About these data: all values are estimated by a machine-learned model of the named method and are neither calculated nor measured. Some random noise has been added.

ML-predicted r2SCAN segregation energy per dopant atom for a single Ge atom replacing Si where Os meets Si(111) (remark: an idealized interface): 0.0 eV.
What does ML-predicted r2SCAN give for the bulk-to-interface transfer energy (dopant energy at the best interface site minus that in the semiconductor) of the Co interstitial at the junction of Hf3Si2 and Si(111) (remark: an idealized interface)? about -2.5 eV.
In this work, the interface segregation energy (lowest-energy interface site minus semiconductor bulk site) for a single Sb atom replacing Ge placed at the Yb (fcc)-on-Ge(110) interface (remark: an idealized interface) at the ML-predicted r2SCAN level is about -1.60 eV.
At the ML-predicted r2SCAN level, the segregation energy per atom (most stable interface position minus a position inside the semiconductor) for an interstitial Ta atom at the interface of Ge(001) with an overlayer of Y (hcp) (remark: an idealized interface) is about -3.6 eV.
The ML-predicted r2SCAN prediction for the segregation energy (best interface site versus semiconductor bulk, negative values favour pile-up) of the Ti/Ge(110) interface with substitutional Mg on the Ge site (remark: an idealized interface) is -1.7 eV.
System: substitutional S placed at the IrO2 (rutile type)-on-Si(110) interface (remark: an idealized interface); functional: ML-predicted r2SCAN; interface segregation energy (referenced to the dopant inside the semiconductor, negative if the best interface site attracts it): -4.1 eV.
The ML-predicted r2SCAN functional places the segregation energy (best interface site versus semiconductor bulk, negative values favour pile-up) for substitutional Sn on the Si site at the interface of Si(001) with an overlayer of VN (rock salt) (remark: an idealized interface) at about -0.6 eV.
For the interface segregation energy of Be occupying one Si site located at the SiGe(001)/CaGe boundary (remark: an idealized interface), ML-predicted r2SCAN yields -1.2 eV.
Here the segregation energy per dopant atom for the TiAl (L10)/SiGe(110) interface with one Sb atom in place of a host Si atom (remark: an idealized interface) is given by ML-predicted r2SCAN as -0.71 eV.
Note that the ML-predicted r2SCAN interfacial segregation energy for an interstitial Na atom at the plane of contact between PtIn2 (relaxed from COD 9009697) and Si(111) (remark: an idealized interface) is -2.17 eV.
